Formula	Space group	Case	Method	Remark	Result
CsLaCdBr6	P21/c	-	ML-r2SCAN+rVV10	-	average electron effective mass 4.8 m0
Ni on a β-Ga2O3 (010) substrate	-	-	ML-r²SCAN	-	energy per unit interface area 2.24 J/m²
InAs/In0.625Al0.375P0.375Sb0.625 (substrate: In0.25Al0.75Sb(001))	-	-	ML-HSE06 + spin-orbit coupling	this method failed a lab check	electron barrier from InAs into In0.625Al0.375P0.375Sb0.625 0.91 eV
GeSe2	P2_1/c	substitutional arsenic on the selenium site, Δμ at the growth limit of lowest defect ΔH_f	ML-r2SCAN+rVV10 with HSE06 band edges	further charges may be stable	defect formation enthalpy with the Fermi energy at midgap 0.99 eV
HgCu2SiSe4	I-42m	at T = 300 K	ML-r²SCAN	-	monoisotopic lattice thermal conductivity 1.41 W/mK
InAsP (P content 75%)/In0.1875Al0.75Ga0.0625As (substrate: In0.25Ga0.75As(001))	-	-	ML-HSE06 + spin-orbit coupling	this method failed a lab check	hole barrier from InAs0.25P0.75 into In0.1875Al0.75Ga0.0625As 0.20 eV
InGa2N3	Imm2	nitrogen vacancy defect	ML-r2SCAN with HSE06 band edges	further charges may be stable	transition level ε(+/0) measured from the VBM 1.81 eV
NaDySe2	R-3m	N on Se's site	ML-r2SCAN+rVV10 with HSE06 band edges	further charges may be stable; 4f levels left out	transition level ε(0/−) measured from the VBM 0.33 eV
CaGe4Se5	P1	-	ML-r2SCAN+rVV10	-	average electron effective mass 0.33 m0
AlTaHf	Amm2	-	ML-r²SCAN	-	plasma energy 2.38 eV
non-crystalline MgAsTe (atomic ratio Mg:As:Te = 11:21:68)	-	-	ML-r²SCAN	a learned potential made the glass	dielectric constant κ (static) 26.6
CrCu6P4	I-4m2	-	ML-r²SCAN	-	bulk elastic modulus 115 GPa
non-crystalline Ta13.7Zr9.9Hf7.5O68.9	-	-	ML-r2SCAN+rVV10	a learned potential made the glass	volumetric mass density 7.52 g/cm³
interface between Al (111) and polar orthorhombic hafnia-structured ZrO2 (210)	-	-	ML-r2SCAN+rVV10	this method failed a lab check	interface separation energy 1.19 J/m²
CuNb2O3(PO4)2	P-1	at 300 K	ML-r²SCAN	-	monoisotopic lattice thermal conductivity 3.18 W/mK
Mg3Nb2S8	Cmce	Mg migration by the vacancy mechanism, charge: 2, path: the easiest	ML-HSE06 on a learned potential's paths	-	activation energy for migration 0.80 eV